These calculated values have been blurred a little, so none is exact

approximate DFT-HSE06 run on monoclinic HfO2 [No. 14], pair made of substitutional Si on the Hf site and substitutional In on the Hf site (remark: the host may rearrange around In_Hf–Si_Hf(+1); the host may rearrange around In_Hf–Si_Hf(+2)) finished: double donor level (2+/1+) above Ev = 0.81 eV